Rough figures, taken from calculations and perturbed at random

## InGaZnO4 [P2/m], N_O substitutional defect with a single Zn atom replacing Ga as its nearest neighbour, an ordered alloy
approximate HSE06 results
remark: the host may rearrange around N_O–Zn_Ga(+2)
location of ε(+2/-1) above the valence band edge: 1.9 eV

## Mo [Im-3m], interstitial F, bcc
approximate r2SCAN results
migration barrier (in all three dimensions): 0.4 eV

## silicon, In_Si substitutional defect next to B on the Si sublattice
approximate HSE06 results
ε(-1/-2) − E_V: 1.12 eV

## Si2N2O [Cmc21], H_i in charge state -1, orthorhombic
approximate HSE06 results
migration barrier (along [0 1 0]): 1.02 eV